Machine-learning estimates, not calculations

ML-HSE06 gives O substituting for Hf directly beside one Al atom in place of a host Hf atom in m-HfO2 (remark: shallow levels aren't counted) a transition level above valence band (-4/-5) of 4.63 eV.

ML-estimated HSE06 gives a H interstitial beside Na replacing a Zr atom in HfZrO4 in Pc (an ordered alloy) (remark: shallow levels aren't counted) a +1/0 thermodynamic level (from VBM) of 0.72 eV.